# ML estimates for possibly hypothetical materials

* La1 Pt2 Zn4 (P4_2/mnm, no. 136): ML-r2SCAN estimated band gap 0.00 eV
* Ge2 I2 Te1 (R-3m, no. 166): ML-r2SCAN formation energy from the elements -0.16 eV atom⁻¹